In place of calculations or measurements, all entries below give a machine-learned model's estimate of what the named method would yield. Some random noise has been added.

At the ML-r²SCAN+rVV10 level, the relaxed separation energy per unit area for a film of Ni (111) on TaN-terminated ε-TaN-structured TaN (11-21) with F at a coverage of 0.20 ML at the interface (remark: this method has passed no lab check, and failed one on pairs that react) is 1.4 J/m².
Question: For Lu on Si (110) with Te occupying one Si site at the interface (remark: an idealized interface), what is the segregation energy (dopant energy at the best interface site minus that inside the semiconductor) in ML-r2SCAN? Answer: -2.4 eV.
For the ScIn3/SiGe (001) interface with an interstitial Al atom (remark: an idealized interface), the ML-r2SCAN interface segregation energy is -2.48 eV.
Note that the ML-HSE06 Eb (positive = bound) for neutral pair from neutral constituents for interstitial Co next to interstitial Fe in alpha-quartz GeO2 (P3121) is about 0.9 eV.
The short answer is that the ML-r2SCAN dopant segregation energy for Se substituting for Si at the boundary between Si (111) and a film of ScPt3 (remark: an idealized interface) is -1.7 eV.
The ML-r2SCAN data give the relaxed work of separation for Ce (111)/C54-structured TiSi2 (111) with 2.2 atoms of Zr per square nanometre between film and substrate (remark: not checked against measurements) as about 2.3 J/m².
The ML-r2SCAN number for the relaxed work of separation (cost per unit area of detaching the film, with the impurity on the more favourable face) of Nb (110) on LaScO3 (010) with Cl at 2/3 monolayer coverage trapped beneath the film (remark: not checked against measurements) is 0.4 J/m².
The ML-r²SCAN+rVV10 number for the relaxed interfacial work of separation of Pd2Si (10-11) covered first with Zr at a coverage of 0.17 ML and then with Ag (111) (remark: this method has passed no lab check, and failed one on pairs that react) is 2.3 J/m².
Method: ML-r2SCAN; property: bulk-to-interface segregation energy; structure: Te substituting for Si at the interface of SiGe (001) with an overlayer of NiAs (remark: an idealized interface); value: -2.2 eV.
The short answer is that the ML-HSE06 complex binding energy (neutral pair from neutral constituents, positive means attraction) for As on O's site next to Cd on Al's site in α-Al2O3 (R-3c) is 1.4 eV.
Note that the ML-r2SCAN relaxed separation energy per unit area for Ag (111) on C49-structured TiSi2 (001) with 9.1e14 P atoms per square centimetre trapped beneath the film (remark: not checked against measurements) is about 0.9 J/m².
Evaluating the segregation energy per dopant atom for an interstitial O atom placed at the Y3Ge5-on-Si (111) interface (remark: an idealized interface) with ML-r2SCAN gives -1.4 eV.
Using ML-r2SCAN, we find that the work of adhesion (energy per area to part the interface into relaxed surfaces, leaving the impurity where the energy is lower) for Pd (111) in contact with ZnO (10-10) across an interface containing 3.0e14 Zr atoms per square centimetre (remark: not checked against measurements) is 2.92 J/m².
For the vacancy-dopant cluster SV in α-germanium with the Pt interstitial attached, we find the ML-HSE06 attachment energy (one extra neutral interstitial joining a neutral cluster, positive if bound) to be about 3.3 eV.
The ML-r2SCAN prediction for the segregation energy (best interface site versus semiconductor bulk, negative values favour pile-up) of one Ni atom in an interstitial position at the buried interface of La-covered Si (111) (remark: an idealized interface) is about -1.8 eV.
